Calculated results with some random noise added

Compound	Case	Method	Binding energy (positive if they attract) (between neutral defects) [eV]
baddeleyite-type HfO2	nearest-neighbor pair of a Li interstitial and Sc replacing a Hf atom	approximate HSE06	5.27